Estimates, from a fitted model

# ML-estimated point of fusion [kelvins]; ML-estimated formation enthalpy [eV/atom]; ML-estimated highest phonon frequency [cm⁻¹]; ML-estimated volume per atom V₀ [Å³ per atom]
PrTl$_{2}$Cl$_{5}$ is 809 -1.88 211 29
Ba$_{1.724}$H$_{2.447}$Cl$_{0.7}$Br$_{0.3}$ is 1090 -1.29 960 21
AuSI is 602 0.01 406 29
MnSc is 1517 -0.16 227 17.7
PrRb$_2$Br$_5$ is 913 -2.19 166 35
Te$_3$PbP is 858 -0.16 427 31
Ge$_3$Pd$_2$ is 981 -0.37 237 16.7
HgPd$_5$As is 1284 -0.32 234 15.9
Sr$_{20}$H$_{10}$S$_4$NO$_6$F$_7$ is 1454 -2.33 1059 18.1
SiCaS3 is 1250 -1.52 594 23
CaK$_2$Si$_5$O$_{12}$ is 1426 -3.10 1152 14.3
Rb$_{2}$LiSb is 902 -0.53 424 38
Pb$_3$Ti is 885 -0.08 149 25
Cs12As4S13 is 901 -1.16 399 36
KBeI3Cl4 is 418 -1.05 548 34
TiH$_4$ is 696 -0.17 1685 6.6
RbBr$_2$ is 588 -1.35 203 38
Ba5Ag3 is 809 -0.20 109 42
MgSnP2 is 1190 -0.42 370 25
MgK$_2$Ge$_5$O$_{12}$ is 1389 -2.16 957 13.4
Al$_4$NiMn is 1295 -0.36 395 14.1
Cr$_{3.52}$Pt$_{0.48}$ is 1903 0.00 321 12.5
Tl12F4S13 is 633 -0.62 448 25
CrBr is 1066 -0.68 240 23